Within ML-DFT (r2SCAN), apatite-type Sr₅(PO₄)₃Cl is found to have an estimated dE_g/d ln V of -5.2 eV.